Machine-learning estimates, not calculations

At the ML-estimated r²SCAN+rVV10 level, SrPd2(111) [Fd-3m] on silicon nitride (10-10) [P6_3/m] (remark: this method failed a lab check: work of separation) shows a work of separation of 2.38 J/m². At the ML-estimated r²SCAN+rVV10 level, Sc3InN(110) [Pm-3m] on cadmium selenide (110) [F-43m] (remark: this method failed a lab check: work of separation) shows a work of separation of 2.16 J/m². According to ML-estimated r²SCAN+rVV10, praseodymium oxybromide (001) [P4/nmm] on cadmium sulfide (110) [F-43m] has a work of separation of 0.32 J/m². According to ML-estimated r²SCAN+rVV10, iron platinum (001) [P4/mmm] on actinium oxybromide (001) [P4/nmm] (remark: this method failed a lab check: work of separation) has a work of separation of 0.72 J/m². According to ML-estimated r²SCAN+rVV10, indium arsenide (100) [F-43m] on magnesium selenide (100) [Fm-3m] has a work of separation of 0.42 J/m². At the ML-estimated r²SCAN+rVV10 level, pentatantalum trisilicide (101) [I4/mcm] on CdZnTe2(100) [P-4m2] [zincblende (110)] (remark: this method failed a lab check: work of separation) shows a work of separation of 1.68 J/m². At the ML-estimated r²SCAN+rVV10 level, rhenium(0001) [P6_3/mmc] on Nb4N5(100) [I4/m] shows a work of separation of 2.97 J/m². At the ML-estimated r²SCAN+rVV10 level, gallium arsenide (111)B [F-43m] on aluminum arsenide (111)A [F-43m] shows a work of separation of 2.44 J/m².